Surrogate-model predictions

Im-3m Mo(110) on Pm-3n Nb3Au(110) by surrogate r²SCAN+rVV10 -> interfacial work of separation 4.92 J/m^2
I4/mmm Y2BiO2(101) on Pm-3m NdZn(100) by surrogate r²SCAN+rVV10 -> interfacial work of separation 1.87 J/m^2
film of NdMg2(111) on NbBO4(100) by surrogate r²SCAN+rVV10 (remark: this method failed a lab check: work of separation) -> interfacial work of separation 2.57 J/m^2
film of Na2Se(111) on ThCu2P2(0001) by surrogate r²SCAN+rVV10 -> interfacial work of separation 0.48 J/m^2
film of ThN(111) on SrY2O4(100) by surrogate r²SCAN+rVV10 (remark: this method failed a lab check: work of separation) -> interfacial work of separation 1.31 J/m^2
film of Ag(111) on LiB3O5(100) by surrogate r²SCAN+rVV10 (remark: this method failed a lab check: work of separation) -> interfacial work of separation 0.51 J/m^2
film of V3Sb(110) on HfTe5(010) by surrogate r²SCAN+rVV10 -> interfacial work of separation 2.59 J/m^2
film of HfC(100) on MgPd(110) by surrogate r²SCAN+rVV10 -> interfacial work of separation 1.84 J/m^2
P-43m Cu3VS4(100) on I-42d CaGeN2(001) by surrogate r²SCAN+rVV10 -> interfacial work of separation 1.16 J/m^2
P63/mcm Sc5Si3(0001) on Cmc21 Rb2Se3(110) by surrogate r²SCAN+rVV10 (remark: this method failed a lab check: work of separation) -> interfacial work of separation 2.89 J/m^2
film of Ni3N(10-11) on Re(0001) by surrogate r²SCAN+rVV10 -> interfacial work of separation 4.73 J/m^2
film of Ag2O3(010) on Cu2GeS3(010) by surrogate r²SCAN+rVV10 -> interfacial work of separation 2.67 J/m^2
film of TaB(010) on LaSe(100) by surrogate r²SCAN+rVV10 -> interfacial work of separation 2.12 J/m^2
film of PdCu3(110) on KMgF3(100) by surrogate r²SCAN+rVV10 (remark: this method failed a lab check: work of separation) -> interfacial work of separation 0.59 J/m^2
film of Pd3Te2(010) on NbIr3(110) by surrogate r²SCAN+rVV10 -> interfacial work of separation 3.63 J/m^2
film of Cu3Au(110) on Rb2ZnCl4(010) by surrogate r²SCAN+rVV10 (remark: this method failed a lab check: work of separation) -> interfacial work of separation 0.43 J/m^2